Estimated by a model fitted to DFT

{"formula": "film of YScO3(001) on trigonal Si3N4(10-10)", "xc": "surrogate r2SCAN+rVV10", "work of separation [J/m²]": 3.08}
{"formula": "Pm-3m MgAg(110) on P-3m1 Ti2O(10-10)", "xc": "surrogate r2SCAN+rVV10", "work of separation [J/m²]": 2.74}